Machine-learning estimates, not calculations

| Compound | Space group | Case | Method | Remark | Result |
|---|---|---|---|---|---|
| monoclinic HfO2 | #14 | (Be_Hf + V_Hf) complex | estimated HSE06 hybrid DFT | shallow levels aren't counted | (2-/4-) CTL above the VBM 2.29 eV |
| h-BN | - | (N_B + V_N) complex | surrogate HSE06 hybrid DFT | shallow levels aren't counted | (+/0) CTL above the VBM 2.68 eV |
| α-quartz GeO2 | P3121 | Ga on O's site next to interstitial Cu | ML-predicted HSE06 hybrid DFT | shallow levels aren't counted | (4+/2+) CTL above the VBM 1.54 eV |